Estimated by a model fitted to DFT

[ML-estimated DFT (r2SCAN)] bixbyite indium sesquioxide, Mo diffusing interstitially, +2 charge state: migration barrier = 1.53 eV
[ML-predicted hybrid DFT (HSE06)] 3C-silicon carbide, Re diffusing interstitially, +3 charge state: migration barrier = 2.73 eV